Surrogate-model predictions for materials that may not exist (not calculations)

AlGaAs2(100) [P-4m2] [zincblende (110)]/Rb2TeCl6(111) [Fm-3m] heterointerface
functional: ML-r2SCAN+rVV10 with HSE06 band edges
VBO (AlGaAs2 relative to Rb2TeCl6): 2.13 eV

CaS(100) [Fm-3m]/K2PtCl6(100) [Fm-3m] heterointerface
functional: ML-r2SCAN+rVV10 with HSE06 band edges
VBO (CaS relative to K2PtCl6): 1.69 eV

CdTe(110) [F-43m]/CdF2(110) [Fm-3m] heterointerface
functional: ML-r2SCAN+rVV10 with HSE06 band edges
VBO (CdTe relative to CdF2): 4.16 eV

InTaO4(010) [P2/c]/Sr2B2O5(001) [P21/c] heterointerface
functional: ML-r2SCAN+rVV10 with HSE06 band edges
VBO (InTaO4 relative to Sr2B2O5): -0.16 eV

P-3m1 Er2O2Se(01-11) on F-43m InP(100)
functional: ML-r2SCAN+rVV10 with HSE06 band edges
remark: 4f levels left out
VBO (Er2O2Se relative to InP): -0.61 eV

Ba2PbO4(001) [I4/mmm]/Cu3VS4(100) [P-43m] heterointerface, lattice match 2
functional: ML-r2SCAN+rVV10 with HSE06 band edges
VBO (Ba2PbO4 relative to Cu3VS4): -0.51 eV

Pbam Pb3O4(100) on P4/nmm LaOF(100)
functional: ML-r2SCAN+rVV10 with HSE06 band edges
VBO (Pb3O4 relative to LaOF): 0.62 eV

AlInN2(100) [Pmc21] [wurtzite (11-20)]/GaAs(111)A [F-43m] heterointerface, lattice match 2
functional: ML-r2SCAN+rVV10 with HSE06 band edges
VBO (AlInN2 relative to GaAs): -1.32 eV